Estimated by a model fitted to DFT

{"compound": "Pm-3m RuAl(100) on Fd-3m LaPt2(100)", "method": "ML-r2SCAN+rVV10", "interfacial work of separation [J/m2]": 3.62}
{"compound": "tetragonal CuAu(001) on top of orthorhombic TaNi3(001)", "method": "ML-r2SCAN+rVV10", "interfacial work of separation [J/m2]": 3.72}
{"compound": "cubic HoTl(100) on top of cubic MgAg(100)", "method": "ML-r2SCAN+rVV10", "interfacial work of separation [J/m2]": 2.24}
{"compound": "Pt3Sn(111) on ReO3(110) (rhenium trioxide structure)", "method": "ML-r2SCAN+rVV10", "remark": "this method has passed no lab check, and failed one on pairs that react", "interfacial work of separation [J/m2]": 0.55}
{"compound": "orthorhombic NdRhO3(100) on top of orthorhombic Sc2Se3(001)", "method": "ML-r2SCAN+rVV10", "interfacial work of separation [J/m2]": 1.74}
{"compound": "cubic Ti3InN(110) on top of cubic TbAs(100)", "method": "ML-r2SCAN+rVV10", "interfacial work of separation [J/m2]": 2.48}
{"compound": "TiSi2(111) (Fddd) on top of rhombohedral CuRhO2(10-11)", "method": "ML-r2SCAN+rVV10", "remark": "this method failed a lab check: work of separation", "interfacial work of separation [J/m2]": 3.15}
{"compound": "cubic YSe(100) on top of cubic LaS(100)", "method": "ML-r2SCAN+rVV10", "interfacial work of separation [J/m2]": 1.47}
{"compound": "cubic TiW(110) [bcc (110)] on top of rhombohedral KErTe2(10-14)", "method": "ML-r2SCAN+rVV10", "remark": "this method failed a lab check: work of separation", "interfacial work of separation [J/m2]": 1.52}
{"compound": "hexagonal Co(0001) on top of orthorhombic InI(001)", "method": "ML-r2SCAN+rVV10", "remark": "this method failed a lab check: work of separation", "interfacial work of separation [J/m2]": 1.11}
{"compound": "trigonal TiSe2(0001) on top of orthorhombic LaOS(110)", "method": "ML-r2SCAN+rVV10", "remark": "this method failed a lab check: work of separation", "interfacial work of separation [J/m2]": 0.54}
{"compound": "monoclinic Zn3Mo2O9(001) on top of hexagonal CdSe(11-20)", "method": "ML-r2SCAN+rVV10", "interfacial work of separation [J/m2]": 0.72}